ThFe4Sb12 [Im-3], antimony on the thorium site; ML-r2SCAN+rVV10 with HSE06 band edges (remark: further charges may be stable); transition level above valence band (+1/0) 0.35 eV
Mg3P2 [Ia-3], O on P's site; ML-r2SCAN with HSE06 band edges (remark: further charges may be stable); transition level above valence band (+1/0) 2.00 eV
ordered Mg0.5Zn0.5Se [P-4m2], scandium on the magnesium site; ML-HSE06 (remark: further charges may be stable); transition level above valence band (+1/0) 2.69 eV
SiS2 [P-3m1], native sulfur interstitial; ML-r2SCAN+rVV10 with HSE06 band edges (remark: further charges may be stable); transition level above valence band (+1/0) 0.78 eV
Ba2Sn [Pnma], nitrogen on the tin site; ML-DD-RSH-CAM (remark: further charges may be stable); transition level above valence band (+1/0) 0.17 eV
SrSi2 [Pnma], silicon on the strontium site; ML-r2SCAN with HSE06 band edges (remark: further charges may be stable); transition level above valence band (+1/0) 0.36 eV
MgSn(BO3)2 [R-3], N on O's site; ML-r2SCAN with HSE06 band edges (remark: further charges may be stable); transition level above valence band (+1/0) 1.54 eV
Na4CrO5 [P1], nitrogen on the oxygen site; ML-r2SCAN with HSE06 band edges (remark: further charges may be stable); transition level above valence band (+1/0) 1.01 eV
Ca8Cd3CuO12 [P-3m1], oxygen-site vacancy; ML-r2SCAN with HSE06 band edges (remark: further charges may be stable); transition level above valence band (+1/0) 2.01 eV
ZnSiAs2 [I-42d], tin on the zinc site; ML-r2SCAN with HSE06 band edges (remark: further charges may be stable); transition level above valence band (+1/0) 1.40 eV
MgHgSe2 [P-4m2], interstitial H; ML-DD-RSH-CAM (remark: further charges may be stable); transition level above valence band (+1/0) 1.95 eV
AgCuZnSnSe4 [I-4], aluminum on the zinc site; ML-r2SCAN+rVV10 with HSE06 band edges (remark: further charges may be stable); transition level above valence band (+1/0) 0.71 eV